The numbers that follow are not calculations or measurements: all are machine-learned estimates of what the specified method would give. Some random noise has been added.

Going by ML-HSE, the binding energy of the complex (positive if bound) for neutral defects for a pair made of the H interstitial and the Ag interstitial in HZO (Pc, an ordered alloy) should be 0.4 eV.
For a pair made of H at the O position and Fe at the Hf position in orthorhombic hafnium(IV) oxide (Pca2₁), the binding energy (positive if they attract) (between neutral defects) at the ML-HSE level of theory is 1.0 eV.
With the ML-r²SCAN+rVV10 functional, the work of separation (relaxed, with the impurity staying on whichever surface gives the lower energy) for an overlayer of Sn(100) on polar orthorhombic hafnia-structured ZrO2(210) with B at an areal density of 13.8 nm^-2 at the buried interface (remark: this method failed a lab check: a work of adhesion's change between two substrates) works out to about 0.9 J m⁻².
With exchange and correlation described by ML-HSE, the pair binding energy (neutral defects, positive = bound) for a nearest-neighbor Cd_Si–Se_Si pair in zincblende Si0.5Ge0.5 (F-43m, long-range-ordered alloy) is 1.9 eV.
Turning to the F_i defect at an interface site in the Ni3Si (Cu3Au type)/Ge(110) stack (remark: an idealized interface), the ML-r²SCAN segregation energy (best interface site versus semiconductor bulk, negative values favour pile-up) amounts to -0.8 eV.
Modelling one Zn atom in an interstitial position at the plane of contact between Os (hcp) and Si(111) (remark: an idealized interface) with ML-r²SCAN, one finds that the interface segregation energy (referenced to the dopant inside the semiconductor, negative if the best interface site attracts it) is about -1.66 eV.
We consider the (Naᵢ–Ta(Ge)) defect complex in tetragonal GeO₂, for which the ML-HSE pairing energy for neutral pair from neutral constituents (energy released on pairing) is 0.6 eV.
The binding energy of the complex for neutral pair from neutral constituents (energy cost of separating the pair) that ML-HSE assigns to a Sb–Re defect pair (Sb_O–Re_Be) in wurtzite beryllium oxide (P6_3mc) is about 5.62 eV.
Question: For the C–Y complex (CSi–YSi) in zincblende SiGe (an ordered alloy), what is the binding energy (positive if they attract) (between neutral defects) in ML-HSE? Answer: 0.7 eV.
